These calculated values have been blurred a little, so none is exact

With approximate HSE06 hybrid DFT, we obtain for the Y_Hf–Si_Hf complex in ferroelectric orthorhombic HfO2 (remark: the host may rearrange around Si_Hf–Y_Hf(+2); the host may rearrange around Y_Hf(+1)) a binding energy of the complex (positive means attraction) for (Si_Hf–Y_Hf)•• from Si_Hf• + Y_Hf• of 0.62 eV.